Surrogate-model predictions for known or invented materials.

With ML-r2SCAN+U, we obtain for Ba4NbV8Sb3O32 [Cmce, orthorhombic] a distance to the next conduction band of its spin of 0.00 eV.

Calculations on Sr2LaSbO6 [P21/c, monoclinic] with ML-r²SCAN yield a vibrational free energy (600 K) of -85 meV/atom.